Values estimated by a neural network for materials that may not exist (not calculations):

Calculations on MgGaAlGeAs4 (No. 82) with ML-r2SCAN meta-GGA yield a static k value of 12.2. Calculations on U16InZn7Cu32 (No. 121) with ML-r²SCAN+rVV10 yield a bulk modulus B of 111 GPa. Calculations on a titanium nitride (001)/tetragonal zirconia-type hafnium oxide (001) stack with ML-r²SCAN+rVV10 with HSE06 band edges yield an Ec − EF at the interface of 1.25 eV. With ML-HSE06+D3, we obtain for SiS15O32 (Cm) an estimated VBM–CBM gap of 4.42 eV. With ML-r2SCAN meta-GGA, we obtain for the Au3Zr–amorphous silica interface (remark: a learned potential made the glass) a work of separation with slabs frozen at the interface geometry of 0.48 J m-2. With an ML model of the study of adsorption in HSE06+D4 (starting from r²SCAN's structures), we obtain for a Tb3Co2Mg3(001) slab (No. 63) an OH adsorption energy (HSE06+D4) of -2.33 eV. Calculations on Ag3AlO3 (No. 148) with ML-r²SCAN+rVV10 yield an estimated VBM–CBM gap of 0.30 eV. With ML-r²SCAN+rVV10, we obtain for a-Hf0.61Al0.39O0.775N0.687 (remark: a learned potential made the glass) an E_form of -2.57 eV/atom. With ML-r²SCAN+rVV10, we obtain for Mg3HgSe4 (I-42m) a G of 16.0 GPa. Calculations on a rhombohedral Ca2PI(10-14)/tetragonal Ga2AsP(100) [zincblende (110)] heterostructure with ML-r²SCAN+rVV10 with HSE06 band edges yield a VBM of Ca2PI relative to Ga2AsP of -0.44 eV. Calculations on Ag5RuGa6 (No. 65) with ML-r2SCAN meta-GGA yield an E_form of -0.02 eV/atom. With ML-r2SCAN meta-GGA, we obtain for In7AlAs8 (No. 198) an E_form of -0.37 eV/atom.